formula; symmetry; method; result
Sr6Li23Zr3Cr3Mo3; Imma; ML-r²SCAN; transverse sound velocity 2.5 km/s
tetragonal Mn4 N5 Ta1; No. 79; ML-r²SCAN; density 7.6 g/cm^3